Rough figures, taken from calculations and perturbed at random.

Approximate r2SCAN predicts the migration barrier for 3D percolation for In_i migration in 3C-silicon carbide (q=+3) to be 3.91 eV.
The relative energy of the most stable configuration found at 3.56 Å separation (q = -2, closest pair set to zero) obtained with approximate r2SCAN for the complex formed by a substitutional Mg impurity and a substitutional Sn impurity in diamond (carbon) is about 0.86 eV.
Within approximate HSE06, the binding energy (isolated defects minus complex) for neutral defects for the complex formed by W on the Hf site and Y on the Zr site in HZO (Pc, an ordered alloy) comes to about 3.4 eV.
With the approximate r²SCAN+rVV10 functional, the work of separation (WoS) for F-43m CdSe(110) on R-3m RbTbS2(10-14) works out to about 0.85 J/m².
The Ec − ε(0/+) that approximate HSE06 assigns to the complex formed by Al on the In site and Ga on the In site in bixbyite indium oxide is 2.40 eV.
The approximate r2SCAN ε(0/2+) − Ev for the complex formed by F on the O site and H in an interstitial position in monoclinic zirconia (P21/c) is about 2.4 eV.
What does approximate r²SCAN+rVV10 with HSE06 band edges give for the VBO (Ca3PN relative to BaSnO3) of the cubic antiperovskite Ca3PN(100)/cubic BaSnO3(100) heterointerface? about 2.93 eV.
The approximate HSE06 data give the binding energy (isolated defects minus complex) for neutral defects for C on As's site next to Te on As's site in zinc-blende GaAs (F-43m) as 2.0 eV.
Q: What is the approximate HSE06 binding energy (isolated defects minus complex) for neutral defects for N on P's site next to interstitial H in zinc-blende InP (F-43m)? A: 1.19 eV.
For the HfS3/BiOI vdW heterojunction (remark: this method failed a lab check: barrier for holes), approximate r²SCAN+rVV10 with HSE06 band edges gives the VBO (BiOI relative to HfS3) as about -0.40 eV.
For the Ec − ε(0/+) for the complex formed by Nb on the Zr site and a vacancy on the Zr sublattice in monoclinic zirconia (P21/c) (remark: the host may rearrange around Nb_Zr–v_Zr(+1); the host may rearrange around Nb_Zr–v_Zr(0)), the approximate HSE06 value is about 3.5 eV.
